Predictions of a model fitted to DFT (not first-principles results):

formula	symmetry	system	theory	remark	result
cubic ordered CdTe0.875Se0.125	No. 216	In substitutional on Cd	ML-r2SCAN+rVV10 with HSE06 band edges	further charges may be stable	(+/0) donor level above the valence band 1.40 eV
P63/mcm Sc5Ge3(0001) on Fm-3m CaO(100)	-	-	ML-r2SCAN+rVV10 with HSE06 band edges	this method failed a lab check	n-type SBH 1.18 eV
Se-P-Sc glass (23 at.% P and 9 at.% Sc, balance Se)	-	-	ML-r2SCAN with HSE06's shift	a learned potential made the glass; this method failed a lab check	estimated Tauc gap energy E_T 1.78 eV
V3Ir on a-HfSiO4	-	-	ML-r²SCAN	a learned potential made the glass	unrelaxed interfacial separation energy per unit area 2.09 J m⁻²
monoclinic Ir3Te2	No. 11	(001) surface plane	ML-RPBE	-	ΔE_O (RPBE) 1.75 eV
orthorhombic GaLiO3	No. 57	-	ML-r2SCAN+U	-	elastic shear modulus 66 GPa
monoclinic SrAl2S4	No. 5	-	ML-r²SCAN	-	electronic dielectric permittivity ε_el (r2SCAN meta-GGA) 4.26
SrLaCuO3	P4/nmm	(203) surface, from the bulk band edges	ML-r²SCAN	-	ionisation energy 3.43 eV
FeSbO3	R-3	(11-20) surface	ML-RPBE	-	ΔE_H (RPBE) -0.31 eV
(B0.55La0.45)2O3 glass	-	-	ML-r2SCAN+rVV10	a learned potential made the glass	Young's modulus of elasticity 70 GPa
tetragonal LiGaCS4	No. 82	C antisite on the Ga site	ML-r2SCAN with HSE06 band edges	further charges may be stable	(+/0) donor level above the valence band 1.72 eV
hexagonal CaYb3P20	No. 190	-	ML-r2SCAN+rVV10	without LO-TO splitting	top zone-centre optical mode 500 cm-1
ScZn/AlP(110) Schottky contact	-	-	ML-r²SCAN	-	specific interface energy γ_i -0.31 J m⁻²
tetragonal CaAgZn3	No. 107	(001) surface plane	ML-r²SCAN	-	work function Φ 3.27 eV
RbAuP	Cmcm	(023) surface	ML-r2SCAN+rVV10	-	ionisation energy 3.06 eV
trigonal Sn2TaO6	No. 163	Sn vacancy diffusion, path: the easiest	ML-r2SCAN on a learned potential's paths	-	migration energy barrier 1.85 eV
SrCaTeSe	Pnma	Se vacancy	ML-HSE	further charges may be stable	(+/0) donor level above the valence band 2.00 eV
trigonal K3Na(SeS)(CO3)	No. 143	-	ML-r2SCAN+rVV10	-	conduction-band effective mass 0.73 mₑ
monoclinic Ga6In2O	No. 4	-	ML-r²SCAN	-	K_0 55 GPa
tetragonal SrMgSbF	No. 129	Gd substitutional on Sr	ML-r2SCAN with HSE06 band edges	further charges may be stable; 4f levels left out	(+/0) donor level above the valence band 1.63 eV
monoclinic Sb14H8ClCuN4	No. 13	-	ML-HSE	-	estimated electronic band gap 0.86 eV
Li2GeVO5	P4/nmm	-	ML-r²SCAN	-	elastic shear modulus 56 GPa
wurtzite-derived Mg2PN3	-	O substitutional on N, Δμ at the growth limit of lowest defect ΔH_f	ML-r2SCAN with HSE06 band edges	further charges may be stable	defect formation enthalpy with the Fermi energy at midgap 1.30 eV
Sn3Pt on a-ZrO2, with 4.5 O/nm² at the interface	-	-	ML-r²SCAN	a learned potential made the glass; this method failed a lab check	effective work function of the metal on the dielectric 4.67 eV
triclinic Ge5H9ErN2O8	No. 2	-	ML-r2SCAN+rVV10	-	elastic shear modulus 15.9 GPa
hexagonal CaCo6Si4	No. 187	-	ML-r²SCAN	-	elastic shear modulus 106 GPa
orthorhombic CaMg15Mn3Ir	No. 62	(101) surface plane	an ML model of the study of adsorption in HSE06 (starting from r2SCAN's structures)	-	HSE06 adsorption energy of O -2.11 eV
amorphous Ti46Sc35Ta19 oxide	-	-	an ML model of a learned potential	-	mass density ρ_m 4.92 g cm⁻³
M′-SmTaO4	-	O vacancy diffusion, ion charge: -2, path: the easiest	ML-r2SCAN on a learned potential's paths	-	migration energy barrier 0.95 eV
orthorhombic CsLuMgTe3	No. 63	(010) surface plane	ML-r2SCAN+rVV10	-	surface energy per unit area 0.27 J m⁻²
CoPt(101)/NbC(100) stack	-	-	ML-r2SCAN+rVV10	this method failed a lab check	work per unit area to separate the interface into two free surfaces 2.91 J m⁻²
Li-terminated γ-LiAlO2-structured LiAlO2(101) covered by Nb(110)	-	-	ML-r2SCAN+rVV10 with HSE06 band edges	-	n-type SBH 1.65 eV